- Th$_{2}$Cu$_{2}$Mg (Cmmm): ML-r2SCAN mass per unit volume 8.89 g/cc
- NaLuS$_{2}$(10$\bar{1}$4) on a SrTiO$_{3}$(100) substrate: ML-r2SCAN+rVV10 interface dipole potential step ΔV 0.44 eV
- CaNiPdSi$_{2}$ (I$\bar{4}$m2): ML-r2SCAN (remark: probably metallic, and in good metals electrons carry most of the heat) κ$_{L}$,min 1.05 W/m·K
- SrZnSnSe$_{4}$ (Pnnm): ML-r2SCAN shifted to the HSE06 gap α$_{dir}$(589 nm) 0.0 per μm
- Cs4Na6DyTa7In2O27 (P-1): ML-r2SCAN+rVV10 Young's modulus (Y) 78 GPa
- lanthanum tungsten nitride (LaWN$_{3}$) (I$\bar{4}$): ML-r2SCAN total integrated IR intensity 12287 km/mol
- K$_{2}$CaO$_{2}$ (C2/c): ML-HSE06 electronic polarizability 8.5 Å³ per formula unit
- perovskite CaSnO$_{3}$(100)/CaGeP$_{2}$(101) (I$\bar{4}$2d) heterojunction: ML-r2SCAN+rVV10 with HSE06 band edges barrier height for electrons going from the substrate to the film -1.10 eV
- Ag5Ga2Sn (Pmmm): ML-r2SCAN Young's modulus (Y) 49.7 GPa
- Ti4VB6 (Cmmm): ML-r2SCAN elastic constant C$_{13}$ 106 GPa
- Nb$_{3}$SeBr$_{4}$Cl$_{3}$ (P3m1): ML-r2SCAN + SOC valence-band spin splitting 6.82 meV
- Ca$_{2}$CoPdAl$_{4}$ (R3m): ML-r2SCAN ρ$_{0λ}$ along the best axis 14.1 ×10⁻¹⁶ Ω m²
- Bi$_{6}$Al$_{11}$NbO$_{28}$ (C2): ML-r2SCAN shifted to the HSE06 gap limiting efficiency of a 0.5-micrometre-thick solar cell based on the direct absorption spectrum 0.0 %
- SrSn$_{2}$ (P$\bar{3}$m1): ML-r2SCAN abs. cross section per particle volume (small sphere in water, 400–700 nm) 8.32 μm²/μm³
- Mg$_{2}$ScNi$_{3}$ (P6$_{3}$/mmc): ML-r2SCAN elastic constant C$_{12}$ 76 GPa
- CaPtTi (Pnma): ML-r2SCAN reflectivity at 550 nm 46.4 %